Machine-learning estimates for materials that may not exist (not calculations).

| Formula | Symmetry | System | Theory | Result |
|---|---|---|---|---|
| CaCuAgGeSe4 | P21/c | - | ML-r²SCANh | static k value 13.9 |
| (11-1)-oriented BaBeAsO4F surface | Cc | from the bulk band edges | ML-r²SCAN | ionization energy 7.04 eV |